Estimated by a model fitted to DFT

ThNi2(10-10) (P6/mmm) with a LaRh2(110) (Fd-3m) overlayer by ML-r2SCAN+rVV10 → work of separation 3.96 J/m²
TiSe(10-10) (P63/mmc) with a Ta2Te3(20-1) (C2/m) overlayer by ML-r2SCAN+rVV10 → work of separation 0.35 J/m²
Ag2BaSnS4(001) (I222) with an InNbO4(010) (P2/c) overlayer by ML-r2SCAN+rVV10 → work of separation 0.6 J/m²
CsBr(100) (Pm-3m) with a FeNi3(111) (Pm-3m) overlayer by ML-r2SCAN+rVV10 (remark: this method failed a lab check: work of separation) → work of separation 0.57 J/m²
Ca2AsI(10-14) (R-3m) with a CoGa3(100) (P42/mnm) overlayer by ML-r2SCAN+rVV10 (remark: this method failed a lab check: work of separation) → work of separation 1.05 J/m²
DyH2(110) (Fm-3m) with a Co2MnGe(100) (Fm-3m) overlayer by ML-r2SCAN+rVV10 → work of separation 2.72 J/m²
interface between W(110) and Mo-terminated Mo3Si(001) by ML-r2SCAN+rVV10 (remark: this method has passed no lab check, and failed one on pairs that react) → work of separation 4.49 J/m²
Im-3m V(110) on Pnma Sr3SiO(100) by ML-r2SCAN+rVV10 (remark: this method failed a lab check: work of separation) → work of separation 1.51 J/m²
NaScO2(0001) (R-3m) with a BaS(100) (Fm-3m) overlayer by ML-r2SCAN+rVV10 → work of separation 0.57 J/m²
ZnGeN2(100) (Pna21) with a CrB(111) (Cmcm) overlayer by ML-r2SCAN+rVV10 (remark: this method failed a lab check: work of separation) → work of separation 2.54 J/m²
Fm-3m ScS(100) on Pm-3n V3Sb(100) by ML-r2SCAN+rVV10 → work of separation 1.78 J/m²
NdGa2(10-11) (P6/mmm) with an AlTi4N3(0001) (P63/mmc) overlayer by ML-r2SCAN+rVV10 → work of separation 3.28 J/m²
Ga2O3(0001) (R-3c) with a NiSi(001) (Pnma) overlayer by ML-r2SCAN+rVV10 (remark: this method failed a lab check: work of separation) → work of separation 1.77 J/m²
SrTiO3(110) (Pm-3m) with a Co2MnGe(110) (Fm-3m) overlayer by ML-r2SCAN+rVV10 (remark: this method failed a lab check: work of separation) → work of separation 1.51 J/m²
AuSn4(010) (Ccce) with a TbAs(100) (Fm-3m) overlayer by ML-r2SCAN+rVV10 → work of separation 0.81 J/m²
Fm-3m Co2MnAl(100) on Fm-3m VN(100) by ML-r2SCAN+rVV10 → work of separation 4.41 J/m²
Pm-3m SrHg(100) on Fddd SrN6(011) by ML-r2SCAN+rVV10 (remark: this method failed a lab check: work of separation) → work of separation 0.73 J/m²
Ru(10-11) (P63/mmc) with a WSi2(101) (I4/mmm) overlayer by ML-r2SCAN+rVV10 → work of separation 5.07 J/m²
P6/mmm NdGa2(10-12) on P4/mmm TiAlN2(001) [rock salt (100)] by ML-r2SCAN+rVV10 → work of separation 1.88 J/m²
interface between Be(0001) and Mo2N(001) by ML-r2SCAN+rVV10 (remark: this method has passed no lab check, and failed one on pairs that react) → work of separation 3.27 J/m²
Ag2BaGeS4(110) (I-42m) with a CaZn2P2(0001) (P-3m1) overlayer by ML-r2SCAN+rVV10 → work of separation 0.81 J/m²
CaF2(110) (Fm-3m) with a Bi(0001) (R-3m) overlayer by ML-r2SCAN+rVV10 (remark: this method failed a lab check: work of separation) → work of separation 0.26 J/m²
Fm-3m Pd(111) on P42/nmc ZrO2(101) by ML-r2SCAN+rVV10 (remark: this method failed a lab check: work of separation) → work of separation 1.4 J/m²
K2PtCl4(001) (P4/mmm) with a Cs2PbCl6(100) (Fm-3m) overlayer by ML-r2SCAN+rVV10 → work of separation 0.48 J/m²